| formula | space group | theory | result |
|---|---|---|---|
| Pd7AuP2 | I4/mmm | ML-DFT (r2SCAN) | G 44 GPa |
| Ce2Ge3Zn6 | #189 | ML-DFT (r2SCAN) | bulk resistivity at room temperature 79 μΩ-cm |